Estimates for ideal, clean interfaces

1. TiRu(111) grown on Re(10-11): ML-estimated r²SCAN+rVV10 work of interfacial separation 4.98 J/m2
2. R-3m CuFeO2(01-12) on P63/mmc LaSeF(10-10): ML-estimated r²SCAN+rVV10 work of interfacial separation 0.77 J/m2